Surrogate-model predictions

zinc-blende InP, V_In-O_i complex
functional: ML-predicted HSE06
remark: shallow levels aren't counted
position of the -2/-3 level above the VBM: 1.31 eV

monoclinic HfO2, complex of interstitial Cu and an extra, interstitial H atom
functional: surrogate HSE06
remark: shallow levels aren't counted
transition level above valence band (0/-2): 5.2 eV

elemental silicon-I, vanadium interstitial defect complexed with a Cu interstitial defect
functional: ML-HSE
remark: shallow levels aren't counted
transition level above valence band (+1/0): 0.69 eV

CuAu-type InGaAs2, S on As's site next to Sb on In's site, an ordered alloy
functional: estimated HSE06
remark: shallow levels aren't counted
transition level above valence band (+3/+1): 0.16 eV

cubic BAs (F-43m), Hf occupying one B site in the first coordination shell of Ba at a site normally held by B
functional: estimated HSE06
remark: shallow levels aren't counted
ε(+1/0) − E_V: 0.78 eV

zinc-blende ZnTe, vacancy of Te next to interstitial Na
functional: ML-HSE06
remark: shallow levels aren't counted
E(+3/+1) − E_VBM: 0.57 eV

bulk 2H-MoS2, 1NN complex of the W-on-Mo substitution with Re substituting for Mo
functional: ML-estimated HSE06
remark: shallow levels aren't counted
transition level above valence band (+1/0): 0.98 eV

HfZrO4 (Pc), nearest-neighbor pair of a Cu atom occupying a Zr site and C on the Zr site, an ordered alloy
functional: estimated HSE06
remark: shallow levels aren't counted
(+3/+2) level measured from the valence band maximum: 0.42 eV

zinc-blende AlAs (F-43m), Ag_Al-P_As pair
functional: ML-estimated HSE06
remark: shallow levels aren't counted
transition level above valence band (+1/0): 0.04 eV

zinc-blende ZnS (F-43m), Y_Zn substitutional defect with a single S vacancy as its nearest neighbour
functional: estimated HSE06
remark: shallow levels aren't counted
location of ε(+3/+1) above the valence band edge: 0.91 eV

MgO (Fm-3m), Be interstitial next to an extra, interstitial O atom
functional: ML-predicted HSE06
remark: shallow levels aren't counted
0/-2 level relative to the VBM: 6.52 eV

wurtzite AlN, Li on the Al site next to Mo at an Al site
functional: surrogate HSE06
remark: shallow levels aren't counted
-1/-2 charge-state transition energy above the VBM: 4.45 eV

2H-WS2 (P63/mmc), complex of Cl in place of one S atom and interstitial Ni
functional: estimated HSE06
remark: shallow levels aren't counted
ε(+1/0) above the valence band maximum: 1.04 eV

rhombohedral LaAlO3, substitutional Ga on the La site paired with the C-on-O substitution at nearest-neighbour distance
functional: surrogate HSE06
remark: shallow levels aren't counted
ε(-1/-2) − E_V: 3.35 eV

α-GaN, interstitial Cu in the first coordination shell of the Hf-on-Ga substitution
functional: ML-estimated HSE06
remark: shallow levels aren't counted
position of the +3/+2 level above the VBM: 0.03 eV

rutile TiO2, iodine at an oxygen site paired with a nitrogen atom occupying an oxygen site
functional: surrogate HSE06
remark: shallow levels aren't counted
+5/0 level, VBM-referenced: 1.55 eV